formula, symmetry, method, result
Ni5SbSe12, C2/m, ML-r2SCAN+rVV10, "ωp,min 1.8 eV"
Al₅AuRh₂Sb₄, "P1, no. 1", ML-r2SCAN, root-mean-square Fermi velocity 5.2 ×10⁵ m/s
Au₂Fe₆Ga₃Mn₃Ta₄, "Pm, no. 6", ML-r2SCAN, CIELAB lightness 77
GaSeY₂, "P6₃/mmc, no. 194", ML-r2SCAN+rVV10, imaginary relative permittivity (2nk) at 633 nm 11